Estimates for ideal, clean interfaces

## P63/mcm Ta5N6(10-10) on P3121 GeO2(10-11)
ML-predicted r²SCAN+rVV10 results
remark: this method failed a lab check: work of separation
work of separation: 3.08 J/m^2

## ThN(111) on Au(111)
ML-predicted r²SCAN+rVV10 results
work of separation: 3.48 J/m^2

## NbRu(110) on Hf2Ge(112)
ML-predicted r²SCAN+rVV10 results
work of separation: 3.98 J/m^2

## RbNdSe2(10-14) on HfPdSn(100)
ML-predicted r²SCAN+rVV10 results
work of separation: 1.33 J/m^2

## Pm-3m LaPd3(100) on P63/mmc BN(0001)
ML-predicted r²SCAN+rVV10 results
remark: this method failed a lab check: work of separation
work of separation: 0.58 J/m^2

## Zr2Se(010) on GaSb(110)
ML-predicted r²SCAN+rVV10 results
remark: this method failed a lab check: work of separation
work of separation: 1.93 J/m^2

## I4/mmm Pt2Si(112) on C2/c BiO2(100)
ML-predicted r²SCAN+rVV10 results
remark: this method failed a lab check: work of separation
work of separation: 1.54 J/m^2

## ScPd3(111) on Rh(111)
ML-predicted r²SCAN+rVV10 results
work of separation: 3.97 J/m^2

## Al3Sc(111)–HfSi2(111) interface
ML-predicted r²SCAN+rVV10 results
remark: this method has passed no lab check, and failed one on pairs that react
work of separation: 2.34 J/m^2

## ZrB12(111) on TiRu(110)
ML-predicted r²SCAN+rVV10 results
work of separation: 5.56 J/m^2

## SrCaGe(100) on Th3N4(0001)
ML-predicted r²SCAN+rVV10 results
work of separation: 0.75 J/m^2

## TiB2(10-11) on RbPrSe2(10-11)
ML-predicted r²SCAN+rVV10 results
remark: this method failed a lab check: work of separation
work of separation: 0.76 J/m^2

## Cu3Au(100) on Pd4Se(110)
ML-predicted r²SCAN+rVV10 results
work of separation: 3.54 J/m^2

## P4/nmm LaOF(001) on I-42m Cu2HgSiTe4(001)
ML-predicted r²SCAN+rVV10 results
work of separation: 0.48 J/m^2

## Zr2InN(0001) on Ag(110)
ML-predicted r²SCAN+rVV10 results
work of separation: 2.96 J/m^2

## ZrIr3(110) on MoN(11-20)
ML-predicted r²SCAN+rVV10 results
work of separation: 4.57 J/m^2